La₂NbIn (space group Fm3̄m) by ML-DFT (r2SCAN) => compression modulus 56 GPa
GeBrF (space group P2₁2₁2₁) by ML-r2SCAN+rVV10 => compression modulus 13 GPa
CaMg₂F₆ (space group Pnma) by ML-DFT (r2SCAN) => compression modulus 87 GPa
Sr2MgZn3Bi4 (space group P-4m2) by ML-DFT (r2SCAN) => compression modulus 43 GPa
Hf₃Ti₃In₄N₄ (space group P4̄3m) by ML-DFT (r2SCAN) => compression modulus 138 GPa
Y2Cu4InGa3 (space group P-4m2) by ML-DFT (r2SCAN) => compression modulus 101 GPa
ScTa₃N₂ (space group R3̄m) by ML-DFT (r2SCAN) => compression modulus 236 GPa
SrZnAs2O7 (space group P21/c) by ML-DFT (r2SCAN) => compression modulus 69 GPa